Estimates for ideal, clean interfaces

I4/mcm Ta2B(101)/Fm-3m Al(111) interface / ML-r²SCAN+rVV10 / W_sep 3.7 J/m^2
P63/mmc Ta4AlC3(0001) on P42/mnm IrO2(100) / ML-r²SCAN+rVV10 / W_sep 5.25 J/m^2
Pnma Ca2GeO4(101)/Pmn21 Ag3PS4(100) interface / ML-r²SCAN+rVV10 / W_sep 1.07 J/m^2
P-3m1 HfTe2(0001) on I4/mmm Bi2O2Te(101) / ML-r²SCAN+rVV10 (remark: this method failed a lab check: work of separation) / W_sep 0.33 J/m^2